None of the values below was calculated or measured; each is a machine-learned estimate of what the named method would yield. Some random noise has been added.

The surrogate HSE06 result for the defect-defect binding energy of the V_O defect with the V_O defect as its nearest neighbour in Sc2O3 (Ia-3) (remark: all defects neutral) is -0.53 eV.
For TiN(001) bonded to polar orthorhombic hafnia-type ZrO2(100) with 7.0 atoms of O per square nanometre in between (remark: not checked against measurements), surrogate r2SCAN gives the work of separation (relaxed, with the impurity staying on whichever surface gives the lower energy) as about 1.7 J/m2.
The surrogate HSE06 value of the neutral-pair binding energy (positive when the pair is more stable than its separate neutral parts) for Fe occupying one Ge site paired with a substitutional F atom at nearest-neighbour distance in Ge (Fd-3m) is 1.7 eV.
For reference, the surrogate r2SCAN minimum segregation energy (interface minus semiconductor interior, at the most favourable site) for the Li interstitial in the interfacial region of HfW2/Si(110) (remark: an idealized interface) is -0.5 eV.
The interface segregation energy obtained with surrogate r2SCAN for one Zn atom in place of a host Ge atom at the boundary between Ge(001) and a film of amorphous Tm0.9Zn0.1O1.45 (remark: an idealized interface; a learned potential made the glass) is 0.4 eV.
Here the interfacial segregation energy for substitutional P on the Si site at the interface of Si(110) with an overlayer of Gd3Si5 (remark: an idealized interface) is given by surrogate r2SCAN as about -1.4 eV.
Question: For interstitial Ni where Mo3Si meets Si(110) (remark: an idealized interface), what is the interfacial dopant segregation energy in surrogate r2SCAN? Answer: -2.04 eV.
Based on surrogate HSE06, the neutral complex binding energy for an extra Zr atom between lattice sites and the S_Si substitutional defect in adjacent positions in the silicon lattice is estimated at 1.6 eV.
If you need the solute segregation energy (energy with the dopant at its preferred interface site less that with it in the semiconductor) for Ag at an interstitial site placed at the amorphous Zr0.9Y0.1O1.95-on-Si(001) interface (remark: an idealized interface; a learned potential made the glass), surrogate r2SCAN gives about -1.01 eV.
The surrogate r2SCAN+rVV10 number for the relaxed separation work (lower of the values for leaving the impurity on the film or on the substrate) of C49-type TiSi2(010) coated with Au(111), with B impurities at 4.0e14 cm⁻² at the boundary (remark: this method has passed no lab check, and failed one on pairs that react) is 2.4 J/m2.
Based on surrogate HSE06, the binding energy for the nearest-neighbour configuration of the Co-on-Ge substitution and Al on the Ge sublattice in SiGe (F-43m) (remark: all defects neutral) is estimated at 0.3 eV.
[surrogate HSE06] The attachment energy (one extra neutral interstitial joining a neutral cluster, positive if bound) for Ge (Fd-3m) containing the Mo interstitial attached to the vacancy-centred AsV cluster is about 2.9 eV.
The surrogate r2SCAN+rVV10 result for the work of separation of the Pb(111)/MoSi2(001) (molybdenum disilicide structure) stack with 5.9e14 F atoms per square centimetre between the layers (remark: this method has passed no lab check, and failed one on pairs that react) is 0.7 J/m².
Note on TiN(001) in contact with Si2N2O(110) (sinoite structure) across an interface containing 4.0 atoms of O per square nanometre (remark: this method failed its lab check): work of separation with surrogate r2SCAN+rVV10 is 1.70 J/m².
The segregation energy that surrogate r2SCAN assigns to an interface between WGe2 and Si(110) containing the H interstitial (remark: an idealized interface) is about -0.8 eV.
When the vacancy-dopant cluster P2S2V in Ge (Fd-3m) is treated with surrogate HSE06, the total association energy (energy released when the vacancy and all dopants come together, all species neutral) is 7.34 eV.
